# ML estimates (not simulated directly)

[ML-r²SCAN] NiSbOTe (Pbcm): intraband plasma frequency = 3.05 eV
[ML-r²SCAN with HSE06 band edges] AgGa3As2Se2 (P-4m2), O on As's site (remark: further charges may be stable): trap level E_t − E_v (+/0) = 0.78 eV